ML estimates for materials that may not exist:

ML-r2SCAN+rVV10 with HSE06 band edges run on AgBa₂Sb (space group Fm3̄m, cubic), Vac_Sb center (remark: further charges may be stable) finished: transition level above valence band (+1/0) = 0.40 eV
ML-r2SCAN+rVV10 run on SbS₂H(011) surface (space group Cmc2₁, orthorhombic) finished: ionization potential = 5.87 eV
ML-r2SCAN+rVV10 run on Ce(111) in contact with Y₂Si₂O₇(110) (thortveitite structure) (remark: this method failed a lab check) finished: work of separation = 1.31 J/m²
ML-HSE06 run on Ge2SSe (space group R3m), Sb on Ge's site (remark: further charges may be stable) finished: transition level above valence band (0/-1) = 0.26 eV
ML-r2SCAN+rVV10 run on ordered LiZn₁.₂Hg₀.₈InTe₄ (space group Cmcm, orthorhombic) (remark: without LO-TO splitting) finished: top optical phonon = 340 cm⁻¹
ML-r2SCAN run on body-centered tetragonal In, dilute Sb solute finished: heat of solution from its element = 0.38 eV
ML-r2SCAN+rVV10 run on a-Zn₁₆Ba₇₂Se₁₂ (remark: a learned potential made the glass) finished: density = 4.57 g/cm³
ML-r2SCAN+rVV10 with HSE06 band edges run on MgTe (space group P63mc), Te on Mg's site, in the growth that favours it most (remark: further charges may be stable) finished: formation energy with Fermi level in mid gap = 1.70 eV
ML-r2SCAN run on Sn (space group Im3̄m, cubic), dilute W solute finished: heat of solution from its element = 3.03 eV
ML-r2SCAN run on AlSi2Ge3P5Ru3 (space group I4cm) finished: hole mass = 0.41 m_e
ML-HSE06 run on CuLa₂SiAs (space group P6₃/mmc, hexagonal) finished: estimated band gap = 0.00 eV
ML-r2SCAN run on GaNi5Pt3Rh3 (space group Pmmm) finished: energy of formation = -0.14 eV per atom
ML-r2SCAN+rVV10 run on amorphous 45.2TiO₂–41.8GeO₂–13Al₂O₃ (mol%) (remark: a learned potential made the glass) finished: density = 3.83 g/cm³
ML-r2SCAN+rVV10 run on amorphous In55Sn17Zn15W13 oxide (remark: a learned potential made the glass) finished: Young's modulus = 100 GPa
ML-r2SCAN+rVV10 run on a-Si₂₅Ge₅Se₇₀ (remark: a learned potential made the glass) finished: density = 3.44 g/cm³
ML-r2SCAN run on Pt₅Pd₆Cu₃Zn₆(213) surface (space group I4cm, tetragonal) finished: surface energy = 1.65 J/m²
ML-r2SCAN run on AlGaCa₂O₅(130) surface (space group Pnma, orthorhombic) finished: ionization potential = 5.62 eV
ML-r2SCAN+rVV10 with HSE06 band edges run on monolayer MoSSe (Se side down) on Td-WTe2 (remark: this method failed a lab check) finished: electron barrier = 0.97 eV
ML-r2SCAN run on CaLu2HfSe6 (space group C222) finished: electronic permittivity by r2SCAN = 6.72
ML-r2SCAN run on Ca3ZrNi8Sb4 (space group R-3) finished: estimated band gap = 0.00 eV
ML-r2SCAN+rVV10 with HSE06 band edges run on cubic GaSb(110) with a cubic NiMnSb(100) overlayer (remark: this method failed a lab check) finished: electron barrier = 0.55 eV
ML-r2SCAN run on Nb6C5 on CdZnTe2(001) finished: interface energy = 1.23 J/m²
ML-r2SCAN+rVV10 run on tetragonal BiOBr(001) on top of cubic CoCr₂O₄(100) (remark: this method failed a lab check) finished: work of separation = 0.70 J/m²
ML-r2SCAN with HSE06 band edges run on Si(111) with an YTe overlayer (remark: this method failed a lab check) finished: electron barrier = 0.41 eV
ML-r2SCAN+rVV10 run on Pd₂CsTe₃ (space group R3̄m, rhombohedral), temperature: 300 finished: mean lattice thermal conductivity with one isotope of each element at 300 K by the Boltzmann equation in r2SCAN = 1.15 W/(m K)
ML-r2SCAN run on MgCs₂F₄ (space group I4/mmm, tetragonal) (remark: without LO-TO splitting) finished: top optical phonon = 403 cm⁻¹
ML-r2SCAN+rVV10 run on a-Ge₃₂Sb₁₂Te₅₆ (remark: a learned potential made the glass) finished: Young's modulus = 24.7 GPa
ML-r2SCAN run on Na2Ce2PbSe7 (space group P-1) finished: energy of formation = -1.36 eV per atom
ML-r2SCAN run on Ga₃Cu₅Ba₂(150) surface (space group Cmc2₁, orthorhombic) finished: work function = 2.86 eV
ML-r2SCAN+rVV10 run on Mo₃InN₅(101) surface (space group P4/mmm, tetragonal) finished: surface energy = 1.49 J/m²
ML-r2SCAN and r2SCAN+rVV10 run on Al₄CdSb₄S (space group P6̄2m, hexagonal) finished: static permittivity = 11.5
ML-r2SCAN run on Sn₂FeLa₆Se₁₄ (space group P3, trigonal) finished: hole mass = 8.9 m_e